Estimates for ideal, clean interfaces

compound & theory & remark & work of separation per unit area [J/m²] \\
\hline
P63/mmc Ti(0001)/Pnma Sb2S3(101) & surrogate r2SCAN+rVV10 & this method failed a lab check: work of separation & 3.53 \\